Estimated by a model fitted to DFT

baddeleyite-type HfO2, interstitial H atom immediately neighbouring the Cu-on-Hf substitution | ML-HSE06 | binding energy in the neutral charge state 5.52 eV
silicon, silver at a silicon site paired with a beryllium interstitial | ML-estimated HSE06 | binding energy of the complex formed via Ag_Si(0) + Be_i(0) → Ag_Si–Be_i(0) 1.58 eV
CuAu-type InGaAs2, W on Ga's site next to a vacancy of In, an ordered alloy | ML-predicted HSE06 | binding energy for all-neutral constituents 1.47 eV
hafnon (HfSiO4), La_Hf-Mg_Si complex | ML-HSE06 | binding energy (positive if they attract) (La_Hf(-1) + Mg_Si(+1) → La_Hf–Mg_Si(0)) 0.76 eV